Machine-learned estimates follow: all values approximate what the named method would give, and none is a calculation or measurement. Some random noise has been added.

For the E_bind (neutral pair from neutral constituents, positive means attraction) for B on Ge's site next to S on O's site in rutile GeO2 (P42/mnm), the estimated HSE06 value is about 1.9 eV.
In estimated HSE06, the binding energy (positive if they attract) (between neutral defects) associated with a nearest-neighbor O_N–Zn_i pair in h-boron nitride is 2.2 eV.
Evaluating the binding energy E$_b$ (neutral defects, energy released on pairing) for a complex of scandium at an interstitial site and ruthenium at an interstitial site ($\mathrm{Sc_{i}}$–$\mathrm{Ru_{i}}$) in α-SnO with estimated HSE06 gives 0.67 eV.
At the estimated r2SCAN level, the segregation energy (energy change on moving the dopant from inside the semiconductor to its most stable interface site) for an interstitial Pd atom at the plane of contact between Ta₃Au and Si (110) (remark: an idealized interface) is -2.25 eV.
Next is the interface between In (101) and tetragonal zirconia-structured ZrO₂ (001) containing B at 3/4 monolayer coverage (remark: not checked against measurements), where estimated r2SCAN puts the relaxed film-substrate work of separation at about 0.3 J/m2.
The predicted pairing energy for neutral defects (energy released on pairing) for a Pd–Cr defect pair (Pd_Ga–Cr_i) in gallium phosphide (GaP), using estimated HSE06, is 1.4 eV.
Method: estimated r2SCAN; property: relaxed separation energy per unit area; structure: Cd (0001) bonded to polar orthorhombic hafnia-structured HfO₂ (110) with H at 0.95 monolayer coverage in between (remark: not checked against measurements); value: 0.1 J/m2.
The energy of segregation (dopant at the optimal interface site minus dopant in the semiconductor) for an interstitial Al atom at the La₄Rh₃/Si (111) interface (remark: an idealized interface), according to estimated r2SCAN, is about -3.11 eV.
The relaxed separation energy per unit area that estimated r²SCAN+rVV10 assigns to Pd (001) on polar orthorhombic hafnia-structured HfO₂ (210) with 11.4 O atoms per square nanometre trapped beneath the film (remark: this method failed a lab check: a work of adhesion's change between two substrates) is 1.02 J/m2.
The estimated HSE06 prediction for the pairing energy for neutral defects (isolated defects minus complex) of In on Si's site next to Ni on Si's site in diamond cubic Si (Fd-3m) is 0.8 eV.
According to estimated r²SCAN+rVV10, the relaxed interfacial work of separation for Al (001) in contact with NaF (110) across an interface containing 7.9 atoms of B per square nanometre (remark: this method failed a lab check: a work of adhesion's change between two substrates) equals 0.5 J/m2.
Question: For Al (111) in contact with MoSi₂ (101) across an interface containing S at a coverage of 1/3 ML (remark: this method has passed no lab check, and failed one on pairs that react), what is the work of adhesion (energy per area to part the interface into relaxed surfaces, leaving the impurity where the energy is lower) in estimated r²SCAN+rVV10? Answer: 1.16 J/m2.
Evaluating the relaxed work of separation (cost per unit area of detaching the film, with the impurity on the more favourable face) for the Ag (001)/Al-terminated Ti₂AlN (0001) interface with F at a dose of 6.5e14 cm^-2 (remark: not checked against measurements) with estimated r2SCAN gives 0.8 J/m2.
Note on the (Li_i–C_i) defect complex in cuprite (cuprous oxide): binding energy (positive if they attract) (between neutral defects) with estimated HSE06 is about 2.1 eV.
This section concerns interstitial Fe at the buried interface of HfGe-covered Si (111) (remark: an idealized interface), whose dopant segregation energy (best interface site relative to the semiconductor interior, negative if the interface is preferred) in estimated r2SCAN is -2.42 eV.
The estimated r2SCAN prediction for the best-site segregation energy of the FeGe/Ge (100) interface with an interstitial Li atom (remark: an idealized interface) is about -0.9 eV.
The binding energy Eb for neutral defects (positive = bound) for the B–Au complex (B_{i}–Au_{i}) in β-Si3N4, according to estimated HSE06, is about 2.2 eV.
